# Output of a DFT surrogate for possibly hypothetical materials (not first-principles results)

ML-r2SCAN gives BiLu$_{2}$P (space group #194) a cohesive energy with spin-orbit coupling of 4.70 eV/atom. ML-r2SCAN predicts that Ge$_{4}$Mn$_{2}$Pt (space group #166) has a cohesive energy with spin-orbit coupling of 3.99 eV/atom. ML-r2SCAN predicts that Hf$_{6}$N$_{8}$S$_{15}$Ti$_{5}$Zr$_{15}$ (space group #12) has a cohesive energy with spin-orbit coupling of 6.31 eV/atom. ML-r2SCAN gives Ir$_{3}$PtTa$_{4}$Ti$_{4}$W$_{4}$ (space group #156) a cohesive energy with spin-orbit coupling of 7.02 eV/atom. ML-r2SCAN predicts that Pd$_{12}$RhSc$_{3}$Sn$_{3}$Zn (space group #123) has a cohesive energy with spin-orbit coupling of 4.60 eV/atom. ML-r2SCAN gives AuLaPt$_{4}$ (space group #216) a cohesive energy with spin-orbit coupling of 5.44 eV/atom. ML-r²SCAN+rVV10 predicts that KLi5Br6 (space group C2/m) has a cohesive energy with spin-orbit coupling of 3.16 eV/atom. ML-r²SCAN+rVV10 gives O$_{13}$Te$_{5}$Y$_{2}$ (space group #2) a cohesive energy with spin-orbit coupling of 4.79 eV/atom. ML-r²SCAN+rVV10 predicts that Ag$_{2}$S$_{2}$SeSi (space group #36) has a cohesive energy with spin-orbit coupling of 3.70 eV/atom. ML-r²SCAN+rVV10 predicts that CoNiS$_{4}$Sn (space group #156) has a cohesive energy with spin-orbit coupling of 4.03 eV/atom. ML-r²SCAN+rVV10 gives S$_{8}$TaTi$_{3}$ (space group #166) a cohesive energy with spin-orbit coupling of 5.37 eV/atom. ML-r2SCAN gives N$_{6}$Ta$_{5}$ (space group #12) a cohesive energy with spin-orbit coupling of 7.26 eV/atom. ML-r2SCAN predicts that GaLaPd$_{2}$Zn (space group #44) has a cohesive energy with spin-orbit coupling of 4.01 eV/atom. ML-r²SCAN+rVV10 predicts that Sb$_{2}$Te$_{3}$ (antimony(III) telluride) (space group #14) has a cohesive energy with spin-orbit coupling of 2.49 eV/atom. ML-r2SCAN gives Ba$_{2}$PtRh$_{3}$Sn$_{4}$ (space group #115) a cohesive energy with spin-orbit coupling of 4.38 eV/atom. ML-r2SCAN predicts that AgIr$_{3}$Mg$_{2}$MoZr$_{3}$ (space group #12) has a cohesive energy with spin-orbit coupling of 5.37 eV/atom.